Estimates, from a fitted model

material=NdAsS4 (space group #141), property=ML-estimated elastic constant C12, value=23.0 gigapascals